Values estimated by a neural network for materials that may not exist (not first-principles results):

compound & symmetry & theory & interband imaginary permittivity ε″ at 5 eV \\
\hline
K$_2$BaTe & No. 139 & ML-r²SCAN+rVV10 & 1.66 \\
YPd$_3$Ta$_2$ & No. 162 & ML-r²SCAN & 9.9 \\
LaYInAl & No. 216 & ML-r²SCAN & 4.88 \\
La$_4$Zn$_7$Ga$_5$Ir$_2$Rh$_6$ & No. 65 & ML-r²SCAN & 7.28 \\
MgPtIr & No. 74 & ML-r²SCAN & 5.53 \\
CaGd$_2$Zn$_4$Pd$_7$ & No. 156 & ML-r²SCAN & 5.73 \\
ScMg2NiAg2Au2 & P-4m2 & ML-r²SCAN & 4.96 \\
Co1 Ga4 Ir1 Ta1 Ti1 & P4/mmm & ML-r²SCAN & 11.4 \\
LaSe$_2$Zn & No. 59 & ML-r²SCAN & 9.4 \\
Ga4Mn2Y & P-3 & ML-r²SCAN & 9.3 \\
ThB$_2$N & No. 166 & ML-r²SCAN & 6.65 \\
CaNd$_{13}$ & No. 226 & ML-r²SCAN & 3.17 \\
ScHf$_2$In$_3$ & No. 189 & ML-r²SCAN & 10.9 \\
PtZnGa & No. 131 & ML-r²SCAN & 5.51 \\
La$_7$Sn$_3$N$_2$ & No. 65 & ML-r²SCAN & 7.90 \\
Y2CuZn16 & R3m & ML-r²SCAN & 5.78 \\
LaY$_2$HoAl$_2$Bi$_2$ & No. 99 & ML-r²SCAN & 8.48 \\
CaMgNi2Ga2 & P-3m1 & ML-r²SCAN & 5.67 \\
Y$_4$In$_2$Ga & No. 166 & ML-r²SCAN & 6.40 \\
Ca$_3$Mn$_2$Si$_3$ & No. 63 & ML-r²SCAN & 6.63 \\
NbRh$_8$Zn$_2$ & No. 71 & ML-r²SCAN & 6.68 \\
Sr$_2$Au$_4$CuGe$_3$ & No. 115 & ML-r²SCAN & 6.00 \\
Mg2CuAu4Zn & R-3m & ML-r²SCAN & 3.43 \\
Fe$_7$Sn & No. 229 & ML-r²SCAN & 6.43 \\